| Compound | Space group | Functional | Optical dielectric constant |
|---|---|---|---|
| Ba2HoNbO6 | Fm-3m | ML-HSE06 hybrid DFT | 4.2 |